Machine-learning estimates, not calculations

Crystal  Symmetry  Case  Theory  Remark  ε(−1/−2) − E<sub>v</sub> [eV]
monoclinic HfO2  P21/c  Sr on Hf's site next to interstitial Co  ML-DFT-HSE06  shallow levels aren't counted  4.52
α-Al2O3  R-3c  Fe on Al's site next to Y on Al's site  ML-DFT-HSE06  shallow levels aren't counted  7.35